Estimated by a model fitted to DFT

Compound	Method	Remark	Result
P4/nmm LaOBr(001) on R-3m RbErS2(0001)	ML-r2SCAN+rVV10	-	work of separation (WoS) 0.2 J m⁻²
Cmc21 WP2(010) on P63/mmc La(0001)	ML-r2SCAN+rVV10	-	work of separation (WoS) 3 J m⁻²
P-6m2 LiPd(10-10) on I4/mmm In(110)	ML-r2SCAN+rVV10	-	work of separation (WoS) 2.7 J m⁻²
Ta2C(0001)/Nb(111) interface	ML-r2SCAN+rVV10	-	work of separation (WoS) 4.4 J m⁻²
VFeSb(100)/MgS(100) interface	ML-r2SCAN+rVV10	-	work of separation (WoS) 1.2 J m⁻²
HfSe3(001)/CaNb2O6(010) interface	ML-r2SCAN+rVV10	-	work of separation (WoS) 0.3 J m⁻²
Au(111)/GaF3(10-14) interface	ML-r2SCAN+rVV10	this method failed a lab check: work of separation	work of separation (WoS) 0.5 J m⁻²
Mo2N(101)/Ni3P(110) interface	ML-r2SCAN+rVV10	-	work of separation (WoS) 4.1 J m⁻²
BaNbO3(100)/rhombohedral BaTiO3(11-20) interface	ML-r2SCAN+rVV10	this method failed a lab check: work of separation	work of separation (WoS) 1.8 J m⁻²
P6/mmm ThNi2(0001) on P-6m2 WN(10-12)	ML-r2SCAN+rVV10	-	work of separation (WoS) 4.8 J m⁻²
GaAs(110)/KDyS2(10-14) interface	ML-r2SCAN+rVV10	-	work of separation (WoS) 0.5 J m⁻²
TaN(10-10) [P-62m]/SnSe2(0001) interface	ML-r2SCAN+rVV10	this method failed a lab check: work of separation	work of separation (WoS) 2.2 J m⁻²
CuAl2(110)/ZnTe(111)A interface	ML-r2SCAN+rVV10	this method failed a lab check: work of separation	work of separation (WoS) 1.1 J m⁻²
Pt3Ge2(001)/KLaO2(0001) interface	ML-r2SCAN+rVV10	this method failed a lab check: work of separation	work of separation (WoS) 0.6 J m⁻²
BiInO3(100)/BaSnO3(110) interface	ML-r2SCAN+rVV10	-	work of separation (WoS) 2.6 J m⁻²
Pm-3m LaZn(110) on Pnma Rb2ZnCl4(010)	ML-r2SCAN+rVV10	this method failed a lab check: work of separation	work of separation (WoS) 0.4 J m⁻²
Ni2Si(101)/Cu(110) interface	ML-r2SCAN+rVV10	-	work of separation (WoS) 3.4 J m⁻²
MnS(100)/La3TaO7(001) interface	ML-r2SCAN+rVV10	-	work of separation (WoS) 1.3 J m⁻²
Ni3C(11-23)/LaRh2(100) interface	ML-r2SCAN+rVV10	-	work of separation (WoS) 3.5 J m⁻²
Fm-3m TbAs(100) on P213 ZrOS(110)	ML-r2SCAN+rVV10	this method failed a lab check: work of separation	work of separation (WoS) 1 J m⁻²
F-43m ZnTe(110) on Fm-3m Cs2GeF6(110)	ML-r2SCAN+rVV10	-	work of separation (WoS) 0.2 J m⁻²
W(110) in contact with SiC(10−10) (4H structure)	ML-r2SCAN+rVV10	this method failed its lab check	interfacial cleavage energy 3.9 J m⁻²
Ir(111)/IrSi(101) interface	ML-r2SCAN+rVV10	-	work of separation (WoS) 4.6 J m⁻²
Pt2Si(101)/WP2(010) interface	ML-r2SCAN+rVV10	-	work of separation (WoS) 1.8 J m⁻²
LaZn5(10-10)/GaSe(0001) [P6_3/mmc] interface	ML-r2SCAN+rVV10	this method failed a lab check: work of separation	work of separation (WoS) 0.7 J m⁻²
Ag(001) in contact with B-terminated AlB2(0001) (aluminium diboride structure)	ML-r2SCAN+rVV10	this method has passed no lab check, and failed one on pairs that react	interfacial cleavage energy 2.1 J m⁻²
V3B2(100)/ScPO4(110) interface	ML-r2SCAN+rVV10	this method failed a lab check: work of separation	work of separation (WoS) 1.5 J m⁻²
ThNi2(10-11)/ThRh3(100) interface	ML-r2SCAN+rVV10	-	work of separation (WoS) 4.4 J m⁻²
P4/mbm Ta3B2(110) on R-3m Ca2PI(10-14)	ML-r2SCAN+rVV10	this method failed a lab check: work of separation	work of separation (WoS) 1.7 J m⁻²
Ta5N6(0001)/Ti8C5(0001) interface	ML-r2SCAN+rVV10	-	work of separation (WoS) 2.8 J m⁻²
C2/c Cu6Sn5(100) on Fd-3m LaNi2(110)	ML-r2SCAN+rVV10	-	work of separation (WoS) 2.7 J m⁻²
Ta(110)/LuNbO4(110) interface	ML-r2SCAN+rVV10	this method failed a lab check: work of separation	work of separation (WoS) 1.5 J m⁻²